# Machine-learning estimates for materials that may not exist

Calculations on Pt2Ga2O7 (space group Fd-3m) with ML-r2SCAN meta-GGA yield an energy of formation of -1.26 eV/atom. Calculations on Ra2PO2N2H (space group Pnma) with ML-r2SCAN meta-GGA yield an energy of formation of -1.80 eV/atom.